{"compound": "R-3 CrGeTe3(0001)/P2_1/c ZrO2(111)", "method": "ML-r2SCAN+rVV10 with HSE06 band edges", "VBO (CrGeTe3 − ZrO2) [eV]": 2.43}
{"compound": "P4/nmm NaMgAs(001)/I-42d SiO2(001)", "method": "ML-r2SCAN+rVV10 with HSE06 band edges", "VBO (NaMgAs − SiO2) [eV]": 4.91}
{"compound": "P2/c GdTaO4(001) on I4/mcm TlInSe2(211)", "method": "ML-r2SCAN+rVV10 with HSE06 band edges", "remark": "4f levels left out", "VBO (GdTaO4 − TlInSe2) [eV]": -3.33}
{"compound": "P3121 GaAsO4(0001) on P4/nmm PbClF(001)", "method": "ML-r2SCAN+rVV10 with HSE06 band edges", "VBO (GaAsO4 − PbClF) [eV]": -1.18}
{"compound": "P42/mnm MgF2(100) on C2/m As2Te3(001)", "method": "ML-r2SCAN+rVV10 with HSE06 band edges", "VBO (MgF2 − As2Te3) [eV]": -6.38}
{"compound": "P6322 CaTa4O11(11-20) on I4/mmm Ca2ZnN2(001)", "method": "ML-r2SCAN+rVV10 with HSE06 band edges", "VBO (CaTa4O11 − Ca2ZnN2) [eV]": -2.91}
{"compound": "P4/nmm SnO(001)/Pm-3m CsPbCl3(110)", "method": "ML-r2SCAN+rVV10 with HSE06 band edges", "VBO (SnO − CsPbCl3) [eV]": 0.98}
{"compound": "Pa-3 PtAs2(110)/F-43m AlAs(110)", "method": "ML-r2SCAN+rVV10 with HSE06 band edges", "VBO (PtAs2 − AlAs) [eV]": 0.52}